Predictions of a model fitted to DFT for materials that may not exist.

compound & symmetry & method & predicted VBM–CBM gap [eV] \\
\hline
Zr₄PN₃ & P6₃/mmc & ML-HSE06 & 0.00 \\
BaFeS₂ & P2₁/m & ML-HSE06 & 2.15 \\
Rb₂CeScS₄ & P2/m & ML-HSE06 & 2.46 \\
CoSbSe & Pbca & ML-HSE06 & 1.01 \\
TaFe₄Sn₂MoO₁₂ & Amm2 & ML-HSE06 & 1.37 \\
InAlSe₃S₂ & Cc & ML-G0W0 with spin-orbit coupling & 2.58 \\
MgSiAs₂ & P-1 & ML-HSE06+D3 & 1.52 \\
Y12BiSc11S36 & Pm & ML-HSE06+D3 & 2.22 \\
Ca₂PbF₆ & P-6 & ML-HSE06 & 6.58 \\
Fe₄P₂S₉ & C2/m & ML-G0W0 with spin-orbit coupling & 1.54 \\
CaSrSi₃O₈ & P2₁/c & ML-HSE06 & 6.55 \\
La₂Re₃S₉ & P-3c1 & ML-HSE06 & 1.73 \\
CaBePd₂N₄ & P2 & ML-DD-r²SCANH with spin-orbit coupling & 0.87 \\
SrCr₃Rh₄O₁₂ & Im-3 & ML-HSE06 & 0.48 \\
CsCdAl₂As₃ & P-1 & ML-HSE06 & 1.64 \\
C₂H₈N₁₀ & P2₁/c & ML-HSE06 & 5.44 \\